Estimated by a model fitted to DFT

Within ML-estimated r2SCAN+rVV10, P2<sub>1</sub>/m MoTe<sub>2</sub>(001) deposited on P6<sub>3</sub>/mmc Ti(0001) is found to have a work of separation (WoS) of 2.09 J/m^2. Within ML-estimated r2SCAN+rVV10, P6222 NbSi2(10-10) on P4/mmm CoPt(100) is found to have a work of separation (WoS) of 5.2 J/m^2.